Surrogate-model predictions

| Crystal | Theory | Remark | Work of separation [J/m²] |
|---|---|---|---|
| Fm-3m Ag(100) on Pm-3m SrZrO3(110) | ML-r2SCAN+rVV10 | this method failed a lab check: work of separation | 0.86 |
| cubic LaH2(110)/cubic SrHg(100) | ML-r2SCAN+rVV10 | - | 1.1 |
| cubic HgPo(100)/hexagonal Tc(10-11) | ML-r2SCAN+rVV10 | - | 2.92 |
| F-43m AlAs(110) on P-4m2 InGaP2(112) [zincblende (110)] | ML-r2SCAN+rVV10 | - | 1.95 |
| rhombohedral CuRhO2(01-12)/orthorhombic ZnCl2(010) | ML-r2SCAN+rVV10 | - | 0.98 |
| P42/mnm Bi2MgO6(101) on P3121 AlPO4(10-10) | ML-r2SCAN+rVV10 | - | 1.16 |
| Pm-3n W(110) on Fm-3m Rb2SnCl6(110) | ML-r2SCAN+rVV10 | this method failed a lab check: work of separation | 1.43 |
| Hf-terminated orthorhombic perovskite-type SrHfO3(010) covered by Pb(111) | ML-r2SCAN+rVV10 | this method failed a lab check: a work of adhesion's change between two substrates | 0.62 |
| cubic PbF2(110)/TiO2(101) [I41/amd] | ML-r2SCAN+rVV10 | - | 0.73 |
| Pm-3m PrCd(110) on Fm-3m Pd(100) | ML-r2SCAN+rVV10 | - | 3.99 |
| valentinite-type Sb2O3(100) covered by W(110) | ML-r2SCAN+rVV10 | this method failed a lab check: a work of adhesion's change between two substrates | 0.88 |
| cubic Ca(111)/cubic Cu(100) | ML-r2SCAN+rVV10 | - | 2.14 |